Estimates from a network trained on simulations for known or invented materials (not calculations)

ML-r2SCAN run on Y2MgRh4Cu3 [P-4m2] finished: plasma frequency = 3.4 eV
ML-r2SCAN run on Ru2SbGa3 [Cmmm] finished: plasma frequency = 4.5 eV